Estimates, from a fitted model

Columns: ML-estimated energy gap [eV]; ML-estimated static dielectric constant; ML-estimated highest Γ-point phonon frequency [cm⁻¹]; ML-estimated Debye characteristic temperature [K]
CuLaSiS4: 3.05 12.8 536 307
Al2SrP2Se7: 2.45 10.6 499 207
LaSe0.1S1.9: 2.36 17.3 373 301
RbSbO2: 2.96 8.8 640 201
Cs2RbSb0.2Bi0.8Cl6: 3.12 9.7 277 144
ScSm4Cl3O6: 4.90 14.8 638 336
CuC2N3H2Cl: 3.11 4.58 3592 261
K2IrO0.8Cl5.2: 1.35 7.2 628 158
Na5CsTe3 (P4_2/mnm, No. 136): 2.59 8.3 171 172
K5SiP3: 1.69 10.6 533 239
NiO0.91F0.09: 3.81 11.1 515 575
Pm2Se3: 1.83 21.0 206 249
Sm4MgP2S10: 2.28 15.9 498 292
Sr1.2Eu0.8Ge: 0.60 20.2 166 207
TlBr0.8Cl0.2: 2.77 39.1 59.9 122
SbSiSe: 1.39 11.7 450 195
Cs3P: 1.05 13.2 168 108
P4Pb9S15: 2.03 36.1 485 172
I-4 ZnCuAgSnS4: 1.57 10.1 352 267
YBiSe3: 0.61 42.9 198 195
Lu4ClO4Br3: 5.66 12.1 598 233
Nb11Tl5O30: 3.07 57 925 360
Nb2YO6: 3.74 25.3 857 487
V4Ir2O13: 0.70 20.7 876 423